Predictions of a model fitted to DFT (not simulated directly)

an ML model of the study of adsorption in HSE06 (starting from r2SCAN's structures) gives the (0001) surface of InB$_{3}$O$_{6}$ (R$\bar{3}$) an energy of hydrogen adsorption with the Heyd–Scuseria–Ernzerhof (HSE06) functional of 0.50 eV. ML-RPBE gives the (100) surface of ZnPd$_{6}$Zr (P4/mmm) a DFT-RPBE H$_{2}$O adsorption energy of -0.39 eV.